Estimates from a network trained on simulations:

Calculations on amorphous Ag0.62H0.38 (ρ = 2.050 g/cm³) with ML-r2SCAN+rVV10 (remark: a learned potential made the glass) yield an energy of formation from the elements of 0.17 eV per atom.
Calculations on amorphous B0.43Co0.35Zr0.13Ca0.09 with ML-r2SCAN (remark: a learned potential made the glass) yield an energy of formation from the elements of -0.18 eV per atom.
Calculations on amorphous Nb60Bi32Hf8 oxide with ML-r2SCAN+rVV10 (remark: a learned potential made the glass) yield an energy of formation from the elements of -2.55 eV per atom.
Calculations on amorphous Sn0.6Bi0.21Se0.19 with ML-r2SCAN+rVV10 (remark: a learned potential made the glass) yield an energy of formation from the elements of -0.02 eV per atom.
Calculations on amorphous Si0.81Ni0.19 (ρ = 2.512 g/cm³) with ML-r2SCAN+rVV10 (remark: a learned potential made the glass) yield an energy of formation from the elements of 0.12 eV per atom.
With ML-r2SCAN+rVV10, we obtain for amorphous silicon-carbon-nitrogen (35 at.% Si, 57 at.% C and 8 at.% N, ρ = 3.260 g/cm³) (remark: a learned potential made the glass) an energy of formation from the elements of 0.24 eV per atom.
With ML-r2SCAN+rVV10, we obtain for amorphous Zn65Co21S14 oxide (remark: a learned potential made the glass) an energy of formation from the elements of -1.74 eV per atom.
With ML-r2SCAN+rVV10, we obtain for amorphous titanium silicon oxynitride (Ti0.56Si0.44O0.8N0.8) (remark: a learned potential made the glass) an energy of formation from the elements of -2.18 eV per atom.
Calculations on amorphous lanthanum tungsten bismuth oxynitride (La0.49W0.28Bi0.23O0.245N1.117) with ML-r2SCAN+rVV10 (remark: a learned potential made the glass) yield an energy of formation from the elements of -1.52 eV per atom.
With ML-r2SCAN+rVV10, we obtain for amorphous Hf60Sc40 oxide (remark: a learned potential made the glass) an energy of formation from the elements of -3.77 eV per atom.
Calculations on amorphous Si0.68Sr0.19Ti0.13Ox with ML-r2SCAN+rVV10 (remark: a learned potential made the glass) yield an energy of formation from the elements of -3.10 eV per atom.
Calculations on amorphous W0.72Cr0.15B0.13 (ρ = 2.314 g/cm³) with ML-r2SCAN+rVV10 (remark: a learned potential made the glass) yield an energy of formation from the elements of 0.44 eV per atom.
Calculations on amorphous W0.81Ta0.19 with ML-r2SCAN (remark: a learned potential made the glass) yield an energy of formation from the elements of 0.35 eV per atom.
Calculations on amorphous Ti35Hf35Sr25Y5 oxide with ML-r2SCAN+rVV10 (remark: a learned potential made the glass) yield an energy of formation from the elements of -3.54 eV per atom.
With ML-r2SCAN+rVV10, we obtain for amorphous Te0.75Sb0.15Ge0.1 (remark: a learned potential made the glass) an energy of formation from the elements of 0.06 eV per atom.
With ML-r2SCAN+rVV10, we obtain for amorphous LaAlOx (La:Al = 70:30) (remark: a learned potential made the glass) an energy of formation from the elements of -3.58 eV per atom.